# Surrogate-model predictions for real and hypothetical materials (not calculations)

[ML-r²SCAN+rVV10] Sr2MoSb2 (space group Ibam, No. 72): reflectivity (550 nm) = 35.7 %
[ML-r²SCAN] La2PtCa (space group Amm2): ε″ (interband, 0.75 eV) = 48.8
[ML-r²SCAN] BaIrZn6 (space group P4/mmm, No. 123): 44 component of the elastic stiffness tensor in Voigt notation = 27.3 GPa
[ML-r²SCAN] Ca2Ni4InSn3 (space group P-4m2): reflectivity (450 nm) = 42.0 %
[ML-r²SCAN] La2Ti12Cr6In2Au4N (space group P-1, No. 2): v_F,rms = 1.67 ×10⁵ m/s
[ML-r²SCAN+rVV10 with HSE06 band edges] hexagonal SrAs(10-10) with a rutile IrO2(110) overlayer (remark: this method failed a lab check): p-type Schottky barrier height = 0.34 eV
[ML-r²SCAN] KNd(SO4)2 (space group P-1, No. 2), at 300 K: c-axis lattice thermal conductivity = 1.13 W m-1 K-1
[ML-r²SCAN] Be3P4 (space group Fdd2, No. 43): magnitude of the hydrostatic piezoelectric strain constant = 0.68 pC/N
[ML-r²SCAN] K4CuTi2O7 (space group P-1, No. 2), (101) surface plane: estimated forbidden gap width at the crystal surface = 1.44 eV
[ML-r²SCAN] Sn2MnNbSe4 (space group P-6m2): reflectivity (650 nm) = 44.9 %
[ML-r²SCAN shifted to the HSE06 gap+SOC] KRb(BH4)2 (space group R-3m): Abbe's number = 49.2
[ML-r²SCAN+rVV10 and r²SCAN] KYGeSe4 (space group P21): maximum longitudinal piezoelectric strain constant = 4.3 pC/N
[ML-r²SCAN] PdGe2 (space group C2/m, No. 12): 11 component of the elastic stiffness tensor in Voigt notation = 162 GPa
[ML-r²SCAN] CaLaAgS3 (space group Pnma, No. 62): highest polar LO phonon frequency = 306 cm^-1
[ML-r²SCAN] Sr18Pd3Pt9Au20 (space group Cm): Drude plasma energy (maximum over directions) = 3.30 eV
[ML-r²SCAN] Ti3Rh2Ge4 (space group C2/m, No. 12): volume = 15.5 Å³/atom
[ML-r²SCAN] Zr5In3Ga (space group P63/mcm): ε″ (interband, 1.25 eV) = 24.8
[ML-r²SCAN+rVV10 shifted to the HSE06 gap] BaPbBr4 (space group C2/m, No. 12): direct absorption onset at α = 1 μm⁻¹ = 4.27 eV
[ML-r²SCAN] BaAu2SnGa (space group P4/nmm, No. 129): unscreened free-electron (Drude) plasma energy = 4.61 eV
[ML-r²SCAN+U] Cs3Co2F9 (space group C2/c): estimated band gap with SOC = 2.51 eV
[ML-r²SCAN] MoNiP (space group Pnma, No. 62): K/G = 2.55
[ML-r²SCAN shifted to the HSE06 gap] RbSb(NO3)2 (space group C2/c, No. 15): direct absorption onset at α = 1 μm⁻¹ = 4.55 eV
[ML-r²SCAN] Li24CrMo3N16 (space group R3): effective mass of holes in the a–b plane = 3.4 m₀
[ML-r²SCAN] RhFe2As2 (space group I4/mmm): K/G = 3.05